Machine-learning estimates, not calculations

With ML-estimated HSE06, we obtain for the Te_Si-Cr_i pair in c-Si a binding energy, neutral complex from neutral partners of 0.75 eV.